Surrogate-model predictions.

Q: What does ML-r²SCAN+rVV10 with HSE06 band edges give for ZnCN2(110) (I-42d) covered by SiO2(10-10) (P3_221)?
A: The valence band lineup (film measured from the substrate) is -2.09 eV.

Q: What does ML-r²SCAN+rVV10 with HSE06 band edges give for PbSe(100) (Fm-3m) covered by C(111) (Fd-3m)?
A: The valence band lineup (film measured from the substrate) is -1.17 eV.

Task: estimate the ML-r²SCAN+rVV10 with HSE06 band edges result for KPrO2(10-14) (R-3m) covered by La2Si2O7(011) (P2_1/c) (remark: 4f levels left out).
Answer: valence band lineup (film measured from the substrate) -0.99 eV

Q: What does ML-r²SCAN+rVV10 with HSE06 band edges give for Mg2Ge(111) (Fm-3m) covered by PrAlO3(11-20) (R-3c) (remark: 4f levels left out)?
A: The valence band lineup (film measured from the substrate) is -4.60 eV.

Task: estimate the ML-r²SCAN+rVV10 with HSE06 band edges result for KErTe2(10-14) (R-3m) covered by BN(110) (F-43m) (remark: 4f levels left out).
Answer: valence band lineup (film measured from the substrate) -3.02 eV

Q: What does ML-r²SCAN+rVV10 with HSE06 band edges give for P-3m1 BaMg2Bi2(0001) on R-3c InF3(0001)?
A: The valence band lineup (film measured from the substrate) is 6.45 eV.

Q: What does ML-r²SCAN+rVV10 with HSE06 band edges give for Er2O2Se(0001) (P-3m1) covered by CuI(11-20) (P6_3mc) (remark: 4f levels left out)?
A: The valence band lineup (film measured from the substrate) is 0.18 eV.

Q: What does ML-r²SCAN+rVV10 with HSE06 band edges give for CuScO2(11-20) (P6_3/mmc) covered by FeP2(101) (Pnnm)?
A: The valence band lineup (film measured from the substrate) is 0.91 eV.

Q: What does ML-r²SCAN+rVV10 with HSE06 band edges give for RbYS2(11-20) (R-3m) covered by SiC(110) (F-43m)?
A: The valence band lineup (film measured from the substrate) is 0.57 eV.

Q: What does ML-r²SCAN+rVV10 with HSE06 band edges give for CuGaSe2(101) (I-42d) covered by CaSnO3(0001) (R-3)?
A: The valence band lineup (film measured from the substrate) is -1.46 eV.

Task: estimate the ML-r²SCAN+rVV10 with HSE06 band edges result for ZnTe(110) (F-43m) covered by ZnO(10-10) (P6_3mc).
Answer: valence band lineup (film measured from the substrate) -1.91 eV

Q: What does ML-r²SCAN+rVV10 with HSE06 band edges give for CaMoO4(112) (I4_1/a) covered by Ba4As2O(101) (I4/mmm)?
A: The valence band lineup (film measured from the substrate) is 4.30 eV.

Task: estimate the ML-r²SCAN+rVV10 with HSE06 band edges result for Ga2O3(01-12) (R-3c) covered by PrSF(001) (P4/nmm) (remark: 4f levels left out).
Answer: valence band lineup (film measured from the substrate) 1.72 eV

Q: What does ML-r²SCAN+rVV10 with HSE06 band edges give for MgO(100) (Fm-3m) covered by InGa3N4(010) (Cm) [wurtzite (11-20)]?
A: The valence band lineup (film measured from the substrate) is 1.69 eV.

Q: What does ML-r²SCAN+rVV10 with HSE06 band edges give for WS2(0001) (P6_3/mmc) covered by TaVO5(010) (Pnma)?
A: The valence band lineup (film measured from the substrate) is -3.37 eV.

Task: estimate the ML-r²SCAN+rVV10 with HSE06 band edges result for Si3N4(0001) (P6_3/m) covered by PbI2(0001) (P6_3mc) [4H polytype], coincidence cell 2.
Answer: valence band lineup (film measured from the substrate) -0.87 eV